Machine-learning estimates, not calculations

Task: estimate the ML-predicted HSE06 result for a complex of an As_Si substitution and a Mn interstitial in silicon.
Answer: pair binding energy at total charge +2 -0.3 eV

Task: estimate the ML-HSE06 result for a vacancy of Ga next to a vacancy of Zn in crystalline InGaZnO4, with Ga and Zn ordered in rows (remark: shallow levels aren't counted).
Answer: transition level above valence band (+1/0) 1.15 eV

Task: estimate the ML-estimated HSE06 result for C on O's site next to W on Hf's site in monoclinic HfO2 (remark: shallow levels aren't counted).
Answer: ε(-1/-2) − E_V 4.77 eV

Task: estimate the ML-predicted r2SCAN result for mobile interstitial Sn in charge state +2 in ZrO2 (P21/c) (monoclinic).
Answer: long-range migration barrier 2.39 eV